cubic Ta4CuC [#198], C–Ta antisite pair, charge: 0 / ML-DFT (r2SCAN) / antisite pair formation energy (nearby sites) 8.5 eV
amorphous Se84Sc16 oxide / ML-DFT (r2SCAN) (remark: a learned potential made the glass) / ΔEf -1.7 eV/atom
tetragonal Ta14PtC4O3 (0 0 1) surface [#125] / ML-DFT (r2SCAN) / vacuum work function 3.7 eV
orthorhombic YGa4N5 (0 1 0) surface [#31] / ML-DFT (r2SCAN) / valence band maximum below the vacuum level 4.3 eV
Ba3MoN3 [P63/m], (10-10) surface / ML-DFT (r2SCAN) / vacuum work function 2.2 eV
Ni3Si3C5 [P63/mmc], neutral Ni vacancy, Ni-rich / ML-DFT (r2SCAN) / energy of formation 1.8 eV
hexagonal Ta6V3Fe3Ni2Pd4 [#189] / ML-DFT (r2SCAN) / formation enthalpy -0.2 eV/atom
AgMg(110)/yttrium fluoride (001) (β-YF3 type) interface / ML-r²SCAN+rVV10 (remark: this method failed a lab check) / work of separation (WoS) 0.9 J m-2
triclinic La3Pt2O (1 -1 0) surface [#2] / ML-r²SCAN+rVV10 / vacuum work function 2.8 eV
Rh3Se8 on top of gallium phosphide (100) / ML-DFT (r2SCAN) / γ_int 0.6 J m-2
Ti15Ge4TeO40 [P-1] / ML-DFT (r2SCAN) / compression modulus 199 GPa
triclinic Mg2Sb7O18 [#2] / ML-DFT (r2SCAN) / compression modulus 138 GPa
melt-quenched amorphous Hf0.4Al0.39Ga0.21O1.7 / ML-r²SCAN with HSE06's shift (remark: a learned potential made the glass; this method failed a lab check) / estimated optical band gap (Tauc) 5.4 eV
trigonal Rb3Ca2MgCl9 [#164] / ML-r²SCAN+rVV10 / mh 2.6 m_0
pentatantalum trisilicide on top of Cd2SeTe(110) / ML-DFT (r2SCAN) / γ_int 1.4 J m-2
Be2Fe on Si(111) / ML-DFT (r2SCAN) / γ_int 1.6 J m-2
amorphous Zr55Hf30Mo15 oxide / ML-r²SCAN with HSE06's shift (remark: a learned potential made the glass; this method failed a lab check) / estimated optical band gap (Tauc) 4.0 eV
Sr2GaSnTaOP2 [P1] / ML-DFT (r2SCAN) / formation enthalpy -1.3 eV/atom
β-Al0.75In0.25GaO3/β-Al0.75Ga1.25O3 heterojunction, strained to β-Al1.5In0.25Ga0.25O3 (−201) / an ML model of a dielectric-dependent hybrid with spin–orbit coupling (remark: this method failed a lab check) / valence band offset of β-Al0.75In0.25GaO3 with respect to β-Al0.75Ga1.25O3 0.2 eV
triclinic C14H22Cl4N2NiO10 [#2] / ML-r²SCAN+rVV10 / mh 11 m_0
cubic carbon(100) covered by iridium monosilicide (101), fit 3 / ML-r²SCAN+rVV10 with HSE06 band edges (remark: this method failed a lab check) / electron barrier height 4.6 eV
monoclinic Na6V2O7 [#14] / ML-r²SCAN+U / mh 16 m_0
melt-quenched amorphous silicon titanium oxynitride (Si0.85Ti0.15O1.24N0.507) / ML-hybrid DFT (HSE06) (remark: a learned potential made the glass) / estimated band gap (tail states included) 3.1 eV
ZnS0.3125Se0.6875/In0.25Al0.75As0.875P0.125 heterojunction, strained to GaAs (001) / ML-HSE06 with spin–orbit coupling (remark: this method failed a lab check) / valence band offset of ZnS0.3125Se0.6875 with respect to In0.25Al0.75As0.875P0.125 -0.7 eV
tetragonal Bi3O2S3 [#139], Mg_{i} / an ML model of the study of a defect (r²SCAN+rVV10, against HSE06's band edges) (remark: further charges may be stable) / formation energy of the defect with the Fermi level at mid-gap, under growth conditions that favour it 2.2 eV
triclinic CaSiAs2S6 [#2] / ML-DFT (r2SCAN) / estimated VBM–CBM gap 2.1 eV
tetragonal Cd2GeS4 [#82] / ML-r²SCAN+rVV10, quasi-harmonic to first order / r2SCAN-calculated average linear thermal expansivity at T = 300 K 7 ppm/K
Ba11Sr4Ni6Ir [Pc] / ML-r²SCAN+rVV10 / formation enthalpy 0.0 eV/atom
TiGa3 on AlAs(001) / ML-r²SCAN with HSE06 band edges (remark: this method failed a lab check) / electron barrier height 0.8 eV
monoclinic Co3O5F [#6] / ML-r²SCAN+U / mh 2.9 m_0
β-Ga2O3/β-Al0.75In0.5Ga0.75O3 heterojunction, strained to β-Al0.5Ga1.5O3 (−201) / an ML model of a dielectric-dependent hybrid with spin–orbit coupling (remark: this method failed a lab check) / valence band offset of β-Ga2O3 with respect to β-Al0.75In0.5Ga0.75O3 -0.3 eV
orthorhombic CoReNi5Ir2 (1 1 0) surface [#45] / ML-DFT (r2SCAN) / vacuum work function 5.0 eV